Compound & Functional & Density (d) [g/cc] \\
\hline
amorphous aluminum-arsenic-sulfur (15 at.% Al, 17 at.% As and 68 at.% S) & an ML model of a learned potential & 2.52 \\
amorphous Al$_{20.9}$Si$_{13.1}$La$_{3.4}$O$_{62.6}$ & an ML model of a learned potential & 3.01 \\
amorphous Si$_{33.6}$Al$_{2.1}$O$_{52.1}$N$_{12.2}$ & an ML model of a learned potential & 2.43 \\
amorphous Si77Y15Sc8 oxynitride with 33% N & an ML model of a learned potential & 3.10 \\
amorphous Si96Al4 oxide & an ML model of a learned potential & 2.18 \\
amorphous Si$_{29.4}$Ta$_{5.6}$O$_{49.4}$N$_{15.6}$ & an ML model of a learned potential & 3.36 \\
amorphous magnesium-germanium-antimony-tellurium-sulfur (7 at.% Mg, 45 at.% Ge, 7 at.% Sb, 18 at.% Te and 23 at.% S) & an ML model of a learned potential & 4.51 \\
amorphous Al33La31Si28Ta8 oxide & an ML model of a learned potential & 4.43 \\